A fitted model's guesses for real and hypothetical materials

amorphous Si31.7Al4.3O51.8N12.1 | ML-r²SCAN+rVV10 (remark: a learned potential made the glass) | ρ 2.48 g/cm^3
amorphous GeSeS (atomic ratio Ge:Se:S = 58:11:31) | ML-r²SCAN+rVV10 (remark: a learned potential made the glass) | ρ 4.19 g/cm^3
amorphous Si35.3Zr5.8O12.4N46.5 | ML-r²SCAN+rVV10 (remark: a learned potential made the glass) | ρ 3.36 g/cm^3
amorphous La22.6Si10Hf4.5O62.9 | ML-r²SCAN+rVV10 (remark: a learned potential made the glass) | ρ 5.81 g/cm^3
amorphous Ta71Si22Zr7 oxide | ML-r²SCAN+rVV10 (remark: a learned potential made the glass) | ρ 6.24 g/cm^3
amorphous WAuN (atomic ratio W:Au:N = 52:24:24) | ML-DFT (r2SCAN) (remark: a learned potential made the glass) | ρ 15.85 g/cm^3
amorphous Hf50P50 oxide | ML-r²SCAN+rVV10 (remark: a learned potential made the glass) | ρ 5.35 g/cm^3
amorphous Ta17.5Al12.3Si2.6O67.5 | ML-r²SCAN+rVV10 (remark: a learned potential made the glass) | ρ 5.89 g/cm^3
amorphous Si22.2Sr14Ca2.7O61.1 | ML-r²SCAN+rVV10 (remark: a learned potential made the glass) | ρ 3.33 g/cm^3
amorphous Zn19.4W9.9In8.7O62 | ML-r²SCAN+rVV10 (remark: a learned potential made the glass) | ρ 6.38 g/cm^3
amorphous GeTeSe (atomic ratio Ge:Te:Se = 20:27:53) | ML-r²SCAN+rVV10 (remark: a learned potential made the glass) | ρ 4.62 g/cm^3
amorphous Hf18.4Al12.5La10.9O30.8N27.4 | ML-r²SCAN+rVV10 (remark: a learned potential made the glass) | ρ 7.14 g/cm^3
amorphous Ga15Sn10.5In9.3Hf2.6O62.6 | ML-r²SCAN+rVV10 (remark: a learned potential made the glass) | ρ 6.45 g/cm^3
amorphous NbSiSeS (atomic ratio Nb:Si:Se:S = 24:39:33:4) | ML-r²SCAN+rVV10 (remark: a learned potential made the glass) | ρ 4.37 g/cm^3
amorphous WAsTeS (atomic ratio W:As:Te:S = 8:33:7:52) | ML-r²SCAN+rVV10 (remark: a learned potential made the glass) | ρ 3.71 g/cm^3
Zn-Ga-Si-In-O glass (cation ratio Zn:Ga:Si:In = 40:37:14:9) | ML-r²SCAN+rVV10 (remark: a learned potential made the glass) | ρ 5.00 g/cm^3
amorphous CoNbP (atomic ratio Co:Nb:P = 64:26:10) | ML-DFT (r2SCAN) (remark: a learned potential made the glass) | ρ 8.57 g/cm^3
amorphous Si23.6La8.1Al3.5O64.7 | ML-r²SCAN+rVV10 (remark: a learned potential made the glass) | ρ 3.43 g/cm^3
amorphous Sn55Zn29Ge12In4 oxide | ML-r²SCAN+rVV10 (remark: a learned potential made the glass) | ρ 6.15 g/cm^3
amorphous Nb64Ti15Ge11Ga10 oxide | ML-r²SCAN+rVV10 (remark: a learned potential made the glass) | ρ 4.22 g/cm^3
amorphous Bi21.8Sr18.3B1.7Al1.7O56.3 | ML-r²SCAN+rVV10 (remark: a learned potential made the glass) | ρ 6.41 g/cm^3
amorphous Ge22Sb6Te65Se7 | ML-r²SCAN+rVV10 (remark: a learned potential made the glass) | ρ 5.40 g/cm^3
amorphous Sn19.5Al13.7In2.9O63.9 | ML-r²SCAN+rVV10 (remark: a learned potential made the glass) | ρ 5.62 g/cm^3
amorphous Ti28.7Hf4.7O66.7 | ML-r²SCAN+rVV10 (remark: a learned potential made the glass) | ρ 4.80 g/cm^3